{"compound": "As2 Cd1 Mo2 O12 (010)", "space_group": "P21/c, no. 14", "method": "ML-r2SCAN+rVV10", "surface energy [J/m²]": 0.53}
{"compound": "Ni3P (110) on Mo3Si (100), fit 2", "method": "ML-r2SCAN+rVV10", "remark": "this method failed a lab check", "work of separation [J/m²]": 3.82}
{"compound": "yttrium orthoferrite (010)", "space_group": "Pnma, no. 62", "method": "ML-r²SCAN", "ionization energy [eV]": 5.42}
{"compound": "Ca10 Cu2 Ir1 Rh8 Ta8", "space_group": "P21, no. 4", "method": "ML-r²SCAN", "plasma frequency [eV]": 1.90}
{"compound": "Co2 Pd1 Y4", "space_group": "Cm, no. 8", "method": "ML-r²SCAN", "estimated band gap [eV]": 0.00}
{"compound": "LiNa4F7", "space_group": "P1", "method": "ML-r²SCAN", "electron effective mass [electron masses]": 12.1}
{"compound": "Ag3 Ga1 O4 Pt1", "space_group": "P-1, no. 2", "method": "ML-r²SCAN", "formation energy [eV per atom]": -0.79}
{"compound": "Ba6La3TaSb2O18", "space_group": "P21/c", "method": "ML-r²SCAN", "electron effective mass [electron masses]": 1.01}
{"compound": "InxAl1−xN (x = 0.25)–AlxGa1−xN (x = 0.0625) heterointerface, pseudomorphic on AlN(10−10)", "method": "ML-HSE06+SOC", "remark": "this method failed a lab check", "hole barrier from the first layer into the second [eV]": -0.16}
{"compound": "CuKAl2Se4", "space_group": "I-42m", "method": "ML-r²SCAN", "remark": "without LO-TO splitting", "highest zone-center phonon [cm⁻¹]": 395}
{"compound": "Cd14 S16 Sn1 Te3 Zn4 (010)", "space_group": "Imm2, no. 44", "method": "ML-r2SCAN+rVV10", "ionization energy [eV]": 5.37}
{"compound": "monolayer ZrS3 on VS2", "method": "ML-r2SCAN+rVV10 with HSE06 band edges", "remark": "this method failed a lab check", "electron barrier [eV]": 0.95}
{"compound": "Dy1 Na1 O2", "space_group": "I41/amd, no. 141", "method": "ML-r2SCAN+rVV10", "shear modulus [GPa]": 69}
{"compound": "MgNd2CuO5", "space_group": "I-42m", "system": "(310) surface", "method": "ML-r²SCAN", "surface energy [J/m²]": 1.26}
{"compound": "KMgF3 (100) on GdVO4 (100)", "method": "ML-r2SCAN+rVV10", "remark": "this method failed a lab check", "work of separation [J/m²]": 0.86}
{"compound": "B4 Mg1 Nb1 (001)", "space_group": "Immm, no. 71", "method": "ML-r²SCAN", "work function [eV]": 3.70}
{"compound": "Be2GeSe4", "space_group": "I-4", "system": "(110) surface", "method": "ML-r2SCAN+rVV10", "ionization energy [eV]": 5.94}
{"compound": "Pd (001) deposited on CaSnO3 (001)", "method": "ML-r2SCAN+rVV10", "remark": "this method failed a lab check", "work of separation [J/m²]": 1.64}
{"compound": "amorphous Si58Ti21La13Zr8 oxide", "method": "ML-r2SCAN+rVV10", "remark": "a learned potential made the glass", "formation energy [eV/atom]": -3.20}
{"compound": "Ca1 Sn1 Tb1 Te4 Tl1", "space_group": "P21, no. 4", "method": "ML-r2SCAN+rVV10", "bulk modulus [GPa]": 37.5}
{"compound": "amorphous S81Ta19 oxide", "method": "an ML model of a learned potential", "density [g/cm³]": 3.65}
{"compound": "Ag1 Ni1 Zn2 (10-14)", "space_group": "R-3m, no. 166", "method": "an ML model of the study of adsorption in HSE06+D4 (starting from r2SCAN's structures)", "adsorption energy of COOH by HSE06+D4 [eV]": -1.20}
{"compound": "InAs1−xPx (x = 0.0625)–In0.5625Al0.3125Ga0.125As heterointerface, pseudomorphic on GaSb(001)", "method": "ML-HSE06+SOC", "remark": "this method failed a lab check", "hole barrier from the first layer into the second [eV]": 0.00}
{"compound": "a-Ta0.32Pb0.29Se0.39", "method": "ML-r2SCAN+rVV10", "remark": "a learned potential made the glass", "Young's modulus [GPa]": 42.9}
{"compound": "Tl2FeF5", "space_group": "P2/m", "method": "ML-HSE06", "estimated band gap [eV]": 3.77}
{"compound": "Pr2O2Te (102) on Mo (110)", "method": "ML-r2SCAN+rVV10", "remark": "this method failed a lab check", "work of separation [J/m²]": 1.62}
{"compound": "Sr2Ti6Al", "space_group": "P-3m1", "method": "ML-r²SCAN", "plasma frequency [eV]": 1.80}
{"compound": "BaCu2", "space_group": "P6/mmm", "system": "(10-10) surface", "method": "ML-r²SCAN", "surface energy [J/m²]": 0.84}
{"compound": "Mg7 O10 Zn3", "space_group": "Pmmm, no. 47", "method": "ML-HSE06", "electronic permittivity": 3.33}
{"compound": "Bi8 Co1 Ni12 Pt3", "space_group": "P42, no. 77", "method": "ML-r²SCAN", "formation energy [eV per atom]": 0.06}
{"compound": "Ca2Ni3Ga5", "space_group": "C2/c", "system": "(010) surface", "method": "ML-RPBE", "adsorption energy of H by RPBE [eV]": -0.27}
{"compound": "RuP2 (101) with a TiTe2 (0001) overlayer", "method": "ML-r2SCAN+rVV10 with HSE06 band edges", "remark": "this method failed a lab check", "electron barrier [eV]": 0.52}